Surrogate-model predictions for known or invented materials (not simulated directly)

formula  symmetry  case  theory  result
WAs  P4/nmm  (001) surface  ML-RPBE  adsorption energy of CO calculated with the RPBE functional -0.07 eV
BaY4InSe4  P2/m  (10-3) surface  ML-PBEsol  specific surface energy 0.55 J/m²